Machine-learning estimates for possibly hypothetical materials (not calculations):

compound  space group  method  result
Cd2SeTe  Pmmn  ML-r2SCAN+rVV10  hole effective mass 0.43 m_e
Y2Co2NiZn6  Cmmm  ML-r2SCAN  room-temperature resistivity 39.2 μΩ·cm